{"formula": "La-doped Ta at 400 K", "xc": "ML-DFT-r2SCAN", "free energy of segregation to grain boundaries [eV]": -1.35}